Machine-learning estimates, not calculations

With ML-predicted r2SCAN+rVV10, we obtain for P63mc CdS(10-10) on I4/m Ga2Te5(100) a work of separation (WoS) of 0.35 J m-2.

With ML-predicted r2SCAN+rVV10, we obtain for rhombohedral HgIn(01-12) grown on hexagonal LaCu2(10-10) a work of separation (WoS) of 2.05 J m-2.